# Machine-learning estimates (not calculations)

* Cu2InRuO6 (P-1): ML-HSE06 estimated bandgap 1.9 eV